K4Ce2Mn4CdF20 in P-1 (calculated at 300 K) was studied in ML-r2SCAN+U, where its isotopically pure lattice thermal conductivity equals 1.06 W m-1 K-1.